Surrogate-model predictions

When mobile interstitial Ti carrying total charge 0 in HfSiO4 [I41/amd] (zircon-type) is calculated with ML-HSE06, the diffusion barrier is 0.47 eV.
We ran ML-estimated HSE06 on the Sc_Si-Zr_Si complex in 4H-SiC [P63mc] (remark: shallow levels aren't counted) and found that its transition level below conduction band (0/-1) is 2.67 eV.
We ran ML-estimated HSE06 on fluorine substituting for oxygen next to a Cl_i interstitial in monoclinic ZrO2 [P21/c] (remark: shallow levels aren't counted) and found that its ε(+3/+2) − E_V is 0.33 eV.
When Li replacing an Al atom paired with W on the Al site in α-Al2O3 is calculated with ML-predicted HSE06 (remark: shallow levels aren't counted), the ε(+2/+1) − E_V is 0.25 eV.